Surrogate-model predictions

crystal	space group	case	theory	remark	result
4H-SiC	-	P_Si-Te_C complex	ML-HSE06	shallow levels aren't counted	energy of the 0/-1 transition above the valence band top 3.12 eV
fluorite CaF2	-	N at an interstitial site immediately neighbouring Cu substituting for Ca	ML-HSE06	shallow levels aren't counted	thermodynamic +2/+1 level above the valence band 2.19 eV
wurtzite GaN	-	Ca substituting for Ga adjacent to N at an interstitial site	ML-estimated HSE06	shallow levels aren't counted	thermodynamic charge transition level (+2/+1) from the valence band 0.87 eV
diamond cubic Si	Fd-3m	S_Si substitution paired with a Mn atom at an interstitial site	surrogate HSE06	shallow levels aren't counted	energy of the +2/+1 transition above the valence band top 0.12 eV
monoclinic HfO2	-	P occupying one O site adjacent to the Sc_Hf substitutional defect	estimated HSE06	shallow levels aren't counted	+6/+4 level relative to the VBM 1.37 eV
orthorhombic Si2N2O	-	single Na interstitial immediately neighbouring C on the N sublattice	ML-HSE06	shallow levels aren't counted	ε(+1/0) referenced to the valence band edge 1.6 eV
zinc-blende ZnSe	-	nearest-neighbor pair of a H interstitial and Ti substituting for Zn	ML-predicted HSE06	shallow levels aren't counted	energy of the +2/+1 transition above the valence band top 0.62 eV
diamond	-	Ti occupying one C site as a nearest neighbour of the Na_i defect	estimated HSE06	shallow levels aren't counted	thermodynamic 0/-1 level above the valence band 5.17 eV